HgSe (No. 12), (100) facet by ML-r2SCAN+rVV10 → ionization potential (IP) 5.6 eV
crystalline Zr3IrC4 deposited on a-Al2O3, with 7 O/nm² at the interface by ML-r²SCAN (remark: a learned potential made the glass; this method failed a lab check) → EWF 4.4 eV
Sr3Fe2SnPdO9 (No. 148) by ML-r²SCAN → bulk elastic modulus 141 GPa
ordered SrTe0.5Se0.5 (No. 123), (110) facet, from the bulk band edges by ML-HSE → ionization potential (IP) 4.9 eV
Hf (No. 194), single copper impurity atom by ML-r²SCAN → solution energy relative to the elemental solute 0.7 eV
Fe11Si5 (No. 221), (100) facet by ML-r²SCAN → electron work function 4.2 eV
TiNbSi (No. 62), (110) facet by ML-RPBE → CH3 adsorption energy using the revised PBE functional of Hammer, Hansen and Nørskov -0.1 eV
Ba3TbMg3Sb2Au7 (No. 164) by ML-r²SCAN → ΔH_f -0.8 eV per atom
YbPdGa (Pnma), Pd and Yb on each other's sites, charge: 0 by ML-r²SCAN → energy cost of swapping two nearby atoms 2.2 eV
BaAl3PF18 (P-1) by ML-r²SCAN → bulk elastic modulus 30 GPa
S33Se26Ge25Sb9Si7 glass by ML-r2SCAN+D3 (remark: a learned potential made the glass) → ΔE_form -0.3 eV per atom
Y3TaO7 (C2221), Cl on O's site, in the growth that favours it most by ML-r2SCAN with HSE06 band edges (remark: further charges may be stable) → defect formation energy E^f for a mid-gap Fermi level 0.7 eV
crystalline Pt3BaN4 deposited on a-HfO2 by ML-r²SCAN (remark: a learned potential made the glass) → unrelaxed interfacial separation energy per unit area 1.9 J/m^2
NaCa2IO6 (No. 225) by ML-r²SCAN → static dielectric constant ε_0 14
C6H8O6 (No. 4) by ML-r2SCAN, quasi-harmonic to first order → r2SCAN-calculated average linear thermal expansivity at T = 300 K 23 ppm/K
Sr2TiPa2WO12 (No. 143) by ML-HSE (remark: without LO-TO splitting) → ω_max(Γ) 823 1/cm
Sc4AgGa2Al (No. 166) by ML-r²SCAN → ΔH_f -0.5 eV per atom
Al3ZnBi3Pd (P42/mmc) by ML-r2SCAN, from the Fermi surface → average plasma frequency 4.4 eV
AlAs0.6875P0.3125/Al0.5Ga0.5As on In0.625Al0.3125Ga0.0625P(001) by ML-HSE06+SOC (remark: this method failed a lab check) → CBM of Al0.5Ga0.5As relative to AlAs0.6875P0.3125 0.4 eV
MgAu5Se3 (No. 1) by ML-r2SCAN+rVV10 → ΔH_f -0.2 eV per atom
K2Pd3O6(O2) (No. 11), (001) facet by ML-r²SCAN → ionization potential (IP) 3.8 eV
1L-PdSe2/Ir(100) interface by ML-r2SCAN+rVV10 → unrelaxed separation energy per unit area 3.4 J/m^2
amorphous Si84Mg16 oxynitride with 39% N by ML-r2SCAN+rVV10 (remark: a learned potential made the glass) → per-atom formation energy -2.1 eV per atom
Mn4Co2C (No. 121) by ML-r²SCAN (remark: without LO-TO splitting) → ω_max(Γ) 603 1/cm
amorphous S50Y50 oxynitride with 32% N by an ML model of a learned potential → density (d) 4.4 g/cm^3
MnPd5S (No. 123), (001) facet by an ML model of the study of adsorption in HSE06 (starting from r2SCAN's structures) → HSE06 adsorption energy of CO -1.4 eV
NbCo4Al3 (No. 229) by ML-r²SCAN → shear modulus 111 GPa
SiOS (No. 5) by ML-HSE06, on the structure from r2SCAN+U → high-frequency dielectric constant ε_∞ 3.1
Ba0.5Sr0.5Sn0.25Ge0.75O3/Ca0.5Ba0.5SnO3 interface, pseudomorphic on KNbO3(001) by an ML model of a dielectric-dependent hybrid+SOC (remark: this method failed a lab check) → CBM of Ba0.5Ca0.5SnO3 relative to Ba0.5Sr0.5Sn0.25Ge0.75O3 1.6 eV
HfSi2O6 (No. 5), (001) facet by an ML model of the study of adsorption in HSE06 (starting from r2SCAN's structures) → HSE06 adsorption energy of CO -0.4 eV
K2Sr8Te9 (No. 166), at 300 K by ML-r²SCAN → monoisotopic lattice thermal conductivity 4 W m⁻¹ K⁻¹
LaAs (No. 189), As vacancy (VAs), in the growth that favours it most by ML-r2SCAN+rVV10 with HSE06 band edges (remark: further charges may be stable) → defect formation energy E^f for a mid-gap Fermi level -0.1 eV